A fitted model's guesses for materials that may not exist (not first-principles results)

- interface of AlAs with Hg0.1875Zn0.8125S0.375Se0.625, (001) orientation, at the in-plane lattice constant of InP: ML-HSE06 with spin–orbit coupling (remark: this method failed a lab check) valence band lineup (AlAs measured from Hg0.1875Zn0.8125S0.375Se0.625) 0.38 eV